# Predictions of a model fitted to DFT for known or invented materials (not calculations)

We ran ML-r2SCAN+rVV10 on a (100)-oriented surface of Li6VO5Cl (F-43m, cubic) and found that its ionization potential is 6.09 eV. We ran ML-r²SCAN on a (210)-oriented surface of Cr6GeSb (Pm-3, cubic) and found that its surface energy is 1.41 J/m². We ran ML-HSE06+SOC on the SiGe (Ge fraction 0.84375)/Si0.1875Ge0.6875Sn0.125 heterojunction, coherently strained to (001)-oriented Ge (remark: this method failed a lab check) and found that its electron barrier from the first layer into the second is 0.01 eV. When CrNi7Si8 (R3, rhombohedral) is calculated with ML-r²SCAN, the formation energy is -0.37 eV per atom. We ran ML-HSE06+SOC on the Al0.3125Ga0.6875As0.9375P0.0625/AlGaP (Al fraction 0.3125) heterojunction, coherently strained to (001)-oriented GaAs (remark: this method failed a lab check) and found that its electron barrier from the first layer into the second is -0.31 eV. When V2W2O11 (R-3m) is calculated with ML-r2SCAN+U+rVV10, the bulk modulus is 60 GPa. We ran ML-r2SCAN+rVV10 on (HfO2)0.761(Al2O3)0.087(SiO2)0.152 glass (remark: a learned potential made the glass) and found that its formation energy is -3.54 eV/atom. When Sm3NiAlO7 (P6_3, hexagonal) is calculated with ML-r2SCAN and HSE06, the static dielectric constant is 15.4. We ran ML-r2SCAN+rVV10 on Si0.57Y0.27Ti0.09La0.07O0.65N0.79 glass (remark: a learned potential made the glass) and found that its formation energy is -2.26 eV/atom. We ran ML-r²SCAN on RbSrAu3 (Cmcm, orthorhombic) and found that its plasma frequency is 3.19 eV. We ran ML-r²SCAN on a (10-10)-oriented surface of Ba5Al4Te5Se8 (P3_221, trigonal) and found that its ionization potential is 4.62 eV. When Ba3Sc4BiAsO12 (P-1, triclinic) is calculated with ML-HSE, the predicted band gap is 3.86 eV. We ran ML-r2SCAN+rVV10 on a neutral missing Te atom in Ag3SbTe4 (I-42m, tetragonal) (tellurium-rich environment) and found that its formation energy is 0.87 eV. We ran ML-r2SCAN with HSE06 band edges on Ni on Sn's site in ZnSnO3 (R3c) (remark: further charges may be stable) and found that its transition level above valence band (0/-1) is 2.01 eV. We ran ML-r²SCAN on BaCrMoTe4 (P1, triclinic) and found that its formation energy is -0.78 eV per atom. We ran ML-r²SCAN on YFe3RhAs12 (P2_1/m, monoclinic) (remark: without LO-TO splitting) and found that its highest zone-center phonon frequency is 330 cm⁻¹.